Surrogate-model predictions

* crystalline InGaZnO4, with Ga and Zn ordered in rows, Ba on Zn's site next to Li on Ga's site: estimated HSE06 binding energy of the +1 complex 1.34 eV
* alpha-Al2O3 [R-3c], Be_Al-Sr_Al complex: ML-predicted HSE06 reaction energy gain for Be_Al(+1) + Sr_Al(0) → Be_Al–Sr_Al(+1) 1.67 eV
* zinc-blende GaAs, interstitial C atom as a nearest neighbour of one Mg atom in place of a host Ga atom: surrogate HSE06 fixed-charge binding energy (q = +1) 1.1 eV
* β-Ga2O3, Mo_Ga-Sn_Ga pair: estimated HSE06 fixed-charge binding energy for Mo_Ga(+3) + Sn_Ga(+1) → Mo_Ga–Sn_Ga(+4) -1.07 eV
* 4H-SiC [P63mc], vanadium (V, which isn't a vacancy) on Si's site next to vanadium (V, which isn't a vacancy) on Si's site: estimated HSE06 (remark: shallow levels aren't counted) E(+1/0) - E_VBM 0.93 eV
* cubic BAs, Sn on B's site next to interstitial H: ML-predicted HSE06 (remark: shallow levels aren't counted) ε(+2/+1) − E_V 0.21 eV
* polar orthorhombic HfO2, As_Hf-Ni_i complex: ML-estimated HSE06 binding energy (positive if they attract) (between neutral defects) 1.35 eV
* zinc-blende InP [F-43m], single Cu interstitial directly beside one H atom in an interstitial position: estimated HSE06 binding energy (attraction positive) for Cu_i(+1) + H_i(-1) → Cu_i–H_i(0) 0.88 eV
* silicon, Pd_Si-S_Si complex: ML-HSE06 binding energy for E_F pinned at the conduction band's bottom 1.48 eV
* α-quartz SiO2, rhenium incorporated on the silicon sublattice adjacent to the vanadium interstitial: estimated HSE06 hybrid DFT (remark: shallow levels aren't counted) (+/0) defect level above the top of the valence band 4.78 eV
* bulk hexagonal BN, first-neighbour pair formed by Sn substituting for B and the Al-on-B substitution: ML-HSE06 energy gain upon Al_B(-1) + Sn_B(-1) → Al_B–Sn_B(-2) 0.32 eV
* CdTe, -1 state of vacancy-mediated Nb_Cd (V_Cd partner), zinc-blende: ML-HSE06 migration barrier 1.54 eV